Estimated by a model fitted to DFT

Q: What does ML-predicted HSE06 give for Be on the In site next to Ga substituting for O in bixbyite In2O3 (Ia-3)?
A: The binding energy (attraction positive) for Be_In(-1) + Ga_O(+3) → Be_In–Ga_O(+2) is 3.02 eV.

Task: estimate the ML-estimated HSE06 result for a nearest-neighbor pair of a Ca_Ge substitution and Ba on the Ge site in rutile GeO2.
Answer: binding energy (positive if they attract) (between neutral defects) 2.32 eV